Machine-learning estimates:

[ML-r²SCAN+U+rVV10 shifted to the HSE06 gap] TlNiNaCl6 (space group P312): long-wavelength refractive index = 1.90